Values estimated by a neural network for known or invented materials (not calculations):

Within ML-r2SCAN and r2SCAN+rVV10, InSiAsS [P3m1] is found to have a static dielectric constant ε_0 of 9.9.

Within ML-hybrid DFT (HSE06), Bi₃YS₆ [Pnnm] is found to have a heat of formation of -0.86 eV per atom.

Within ML-DFT (r2SCAN), a-Y₀.₅₈Zr₀.₃₅Al₀.₀₇O₁.₆₇₅ (remark: a learned potential made the glass) is found to have a static relative permittivity of 19.8.

Within ML-r2SCAN+rVV10 with HSE06 band edges, Nb(110) deposited on La-terminated La₂SiO₅(010) (X1 oxyorthosilicate structure) is found to have a Schottky barrier to the conduction band of 1.73 eV.

the (100) Tm₈SiSb₆ surface [Fm3̄m] was studied in ML-DFT (r2SCAN), where its surface energy equals 0.62 J/m².

Within ML-DFT (r2SCAN), CdCoScF7 [P-1] is found to have a heat of formation of -3.11 eV per atom.

Within ML-r2SCAN+rVV10, the (101) RuIn₃₂As₇P₂₄ surface [C222] is found to have an ionisation energy of 4.97 eV.

a Fm3̄m SrS(100)/I4̄2d AgInSe₂(110) junction was studied in ML-r2SCAN+rVV10 with HSE06 band edges, where its hole barrier from the film into the substrate equals -0.83 eV.

Within ML-r2SCAN+U and HSE06, KZnPO₄·H₂O [Pc] is found to have an ε_∞ of 2.33.

Cs₃KOs₂O₈ [C222] was studied in ML-hybrid DFT (HSE06), where its ε_∞ equals 2.81.

Within ML-DFT (r2SCAN), the Pt₅Ga₃–AlN(101̄0) interface is found to have an interfacial energy σ of 1.68 J/m².

Within ML-DFT (r2SCAN), amorphous Ta41Ti25Nb17Si17 oxide (remark: a learned potential made the glass) is found to have a static relative permittivity of 17.1.

the CaSnO₃/PbHf₀.₂₅Ti₀.₇₅O₃ heterojunction, pseudomorphic on YScO₃(001) was studied in an ML model of a dielectric-dependent hybrid + spin-orbit coupling (remark: this method failed a lab check), where its electron barrier from the first layer into the second layer equals -0.66 eV.

Within ML-r2SCAN+rVV10, amorphous Al36Fe28Si18Ca18 oxide (remark: a learned potential made the glass) is found to have an elastic modulus of 90 GPa.

Within ML-RPBE, the (121) surface of Pr3Pd4Pb4 [Immm] is found to have a RPBE-calculated adsorption energy E_ads for CO of -0.82 eV.

Within ML-r2SCAN+rVV10, PdTe₂/single-layer MoSi₂N₄ is found to have a W_ad (unrelaxed) of 0.27 J/m².

the MoIr₃–SiGe(110) interface was studied in ML-r2SCAN with HSE06 band edges (remark: this method failed a lab check), where its Schottky barrier to the conduction band equals 0.72 eV.

A dilute W solute in Cu [P63/mmc] was studied in ML-DFT (r2SCAN), where its ΔH_sol (elemental solute reference) equals 2.50 eV.

Within ML-RPBE, a (110) slab of chromium arsenide (CrAs) [P1] is found to have a RPBE-calculated oxygen adsorption energy ΔE_O* of 0.07 eV.

SrYZnMoO₆ [P1] was studied in ML-DFT (r2SCAN), where its G equals 60 GPa.

Ba₃Cu₂O₄Cl₂ [I4/mmm] was studied in ML-DFT (r2SCAN), where its effective mass (holes) equals 0.57 m0.

Within ML-r2SCAN+rVV10, Y₆Si₂BiSe₃ [C2/m] is found to have a G of 48.0 GPa.

2L-MoMnTeO₆ was studied in ML-r2SCAN+rVV10 (remark: this method failed a lab check), where its separation work equals 0.541 J/m².

Within ML-DD-RSH-CAM, a Sb-on-Zn antisite in chalcopyrite-type zinc tin antimonide (remark: further charges may be stable) is found to have a (0/+) CTL above the VBM of 0.59 eV.

ZnSnF6 [Pnnn] was studied in ML-QSGW, where its estimated E_g equals 10.34 eV.

Within ML-hybrid DFT (HSE06), Bi₃₁CrO₃₂Se₁₆ [Cmm2] is found to have an estimated E_g of 1.60 eV.

Within ML-r2SCAN+rVV10 with HSE06 band edges, P6₃/mmc Pr(0001)/Pnma Sb₂Se₃(100) (remark: this method failed a lab check; 4f levels left out) is found to have a Schottky barrier to the conduction band of 0.38 eV.

Ag₂Sb [P6̄2m] was studied in ML-hybrid DFT (HSE06), where its estimated E_g equals 0.00 eV.

Within ML-HSE06 + spin-orbit coupling, Zn0.375Mg0.625S0.5Te0.5/GaAs0.3125Sb0.6875 on InP(001) (remark: this method failed a lab check) is found to have an electron barrier from the first layer into the second layer of -0.48 eV.

Within ML-DFT (r2SCAN), a-SiO₂/(Pr,Mo)O_x/a-HfO₂ (Pr:Mo = 75:25 in the interlayer) (remark: a learned potential made the glass; this method failed a lab check; the HfO2 is largely crystalline) is found to have a change in threshold voltage of -0.475 V.

a Cmce LaOS(110)/Pnnm InS(101) junction was studied in ML-r2SCAN+rVV10 with HSE06 band edges, where its hole barrier from the film into the substrate equals 0.59 eV.

Within ML-hybrid DFT (HSE06), Zr4Ni2SbTe6 [R-3m] is found to have an estimated E_g of 0.00 eV.